Machine-learning estimates, not calculations

Cr(110) on Sr-ended SrZrO3(010) (orthorhombic perovskite structure) by surrogate r2SCAN+rVV10 (remark: this method failed a lab check: a work of adhesion's change between two substrates) → work of separation 1.3 J/m²